These calculated values have been blurred a little, so none is exact

Substitutional Ta on the Zr sublattice paired with a vacant O site in monoclinic ZrO2 (P21/c) was studied in approximate HSE06, where its complex binding energy for total charge +1 equals 0.43 eV. The nearest-neighbour configuration of S occupying one O site and the In_Hf substitutional defect in monoclinic HfO2 was studied in approximate HSE06 (remark: In_Hf–S_O(+7) may not be converged; the host may rearrange around In_Hf(+1); the host may rearrange around S_O(+6); S_O(+6) may not be converged; a level of In_Hf–S_O may be missing), where its charge-conserving binding energy for In_Hf(+1) + S_O(+6) → In_Hf–S_O(+7) equals 1.9 eV.